Machine-learning estimates (not simulated directly)

Compound, Symmetry, System, Theory, Remark, Result
XeF4(10-2) on cubic LaAlO3(110), -, -, ML-r2SCAN+rVV10 with HSE06 band edges, -, hole barrier from the film into the substrate -1.07 eV
Be(0001)–KCl(001) (rock salt structure) interface, -, -, ML-r2SCAN+rVV10 with HSE06 band edges, -, φ_Bn 4.44 eV
Mg2MnI6, P-31m, -, ML-r2SCAN+U+rVV10, -, enthalpy of formation -1.09 eV per atom
a-As0.62Ge0.28La0.1, -, -, ML-r2SCAN+rVV10, a learned potential made the glass, density (d) 5.23 g/cm3
LaSn3–AlN(0001) interface, -, -, ML-r2SCAN, -, γ_int 1.26 J m-2
RbMoSbO6, P1, -, ML-r2SCAN, -, electron effective mass 2.55 m0
NiWO4, Pnna, -, ML-r2SCAN, -, ion-clamped dielectric constant (r²SCAN) 5.51
Cu2H2SeSF2, P21/c, -, ML-r2SCAN+rVV10, -, hole mass 1.69 m0
AgNaF4, No. 140, temperature: 300 K, ML-r2SCAN, -, isotopically pure lattice thermal conductivity 1.78 W/(m·K)
CuYBaTe3, No. 63, "Ba-site La, in the growth limit that most favours this defect", ML-r2SCAN+rVV10 with HSE06 band edges, further charges may be stable, defect formation enthalpy with the Fermi energy at midgap 0.34 eV
SnSc2Ir, No. 63, -, ML-r2SCAN, -, enthalpy of formation -0.84 eV per atom
a-Te0.51Se0.43Ge0.06, -, -, ML-r2SCAN with HSE06's shift, a learned potential made the glass; this method failed a lab check, estimated E_Tauc 0.74 eV